Estimates for ideal, clean interfaces

P6/mmm NbB2(10-11) on Fm-3m MgO(100)
functional: ML-r2SCAN+rVV10
remark: this method failed a lab check: work of separation
ideal work of separation: 0.86 J/m^2

I-42d AgAlS2(101) on P-42m AgIn5Se8(001)
functional: ML-r2SCAN+rVV10
ideal work of separation: 0.47 J/m^2

tetragonal BaTiO₃(110) grown on orthorhombic BaPdS₂(010)
functional: ML-r2SCAN+rVV10
ideal work of separation: 0.89 J/m^2

cubic MgRh₂O₄(100) grown on tetragonal InGaAs₂(001) [zincblende (100)]
functional: ML-r2SCAN+rVV10
ideal work of separation: 3.09 J/m^2